## ScAlSiO₅ (P1̄, No. 2), neutral vacancy on the oxygen sublattice (V_O)
ML-HSE06 results
change in total cell magnetization due to one vacancy: 0.00 Bohr magnetons

## lanthanum potassium zinc phosphide LaKZnP₂ (P3m1, No. 156), neutral vacancy on the potassium sublattice (V_K)
ML-r²SCAN results
change in total cell magnetization due to one vacancy: 0.01 Bohr magnetons

## SrCd7Ir8O24 (Cmcm), neutral O vacancy
ML-r²SCAN results
change in total cell magnetization due to one vacancy: 0.01 Bohr magnetons

## K2Ni2GeTe4 (Fddd), neutral Ni vacancy
ML-r²SCAN results
change in total cell magnetization due to one vacancy: 0.19 Bohr magnetons

## MgCd3Se4 (I-42m), neutral Se vacancy
ML-r²SCAN+rVV10 results
change in total cell magnetization due to one vacancy: 0.00 Bohr magnetons

## strontium tin oxide Sr₆SnO₈ (Fm3̄m, No. 225), neutral vacancy on the oxygen sublattice (V_O)
ML-r²SCAN results
change in total cell magnetization due to one vacancy: 0.00 Bohr magnetons

## zirconium americium carbide ZrAm₄C₄ (P6̄m2, No. 187), neutral vacancy on the americium sublattice (V_Am)
ML-r²SCAN results
change in total cell magnetization due to one vacancy: -3.21 Bohr magnetons

## intermetallic Sc₄Ni₂GaAl (P4/mmm, No. 123), neutral vacancy on the gallium sublattice (V_Ga)
ML-r²SCAN results
change in total cell magnetization due to one vacancy: 0.00 Bohr magnetons

## lanthanum platinum selenide LaPt₃Se₄ (P4₃32, No. 212), neutral vacancy on the selenium sublattice (V_Se)
ML-r²SCAN results
change in total cell magnetization due to one vacancy: 0.00 Bohr magnetons

## Ba8Pb3AsTe2 (P21/m), neutral Te vacancy
ML-r²SCAN results
change in total cell magnetization due to one vacancy: 0.00 Bohr magnetons

## intermetallic Sc₃CoIn₂ (P4/mmm, No. 123), neutral vacancy on the scandium sublattice (V_Sc)
ML-r²SCAN results
change in total cell magnetization due to one vacancy: 0.10 Bohr magnetons

## Ca3B2N4 (Pnnm), neutral N vacancy
ML-r²SCAN results
change in total cell magnetization due to one vacancy: 0.97 Bohr magnetons

## Y4Mo5S3N5 (I-42m), neutral N vacancy
ML-r²SCAN results
change in total cell magnetization due to one vacancy: 0.00 Bohr magnetons

## intermetallic MgNiIr (Imma, No. 74), neutral vacancy on the magnesium sublattice (V_Mg)
ML-PBEsol results
change in total cell magnetization due to one vacancy: 0.00 Bohr magnetons

## intermetallic Co₃Zn (I4₁/amd, No. 141), neutral vacancy on the zinc sublattice (V_Zn)
ML-r²SCAN results
change in total cell magnetization due to one vacancy: 1.03 Bohr magnetons

## Er₃O₃N (R3̄m, No. 166), neutral vacancy on the erbium sublattice (V_Er)
ML-r²SCAN results
remark: 4f moments left out
change in total cell magnetization due to one vacancy: 1.45 Bohr magnetons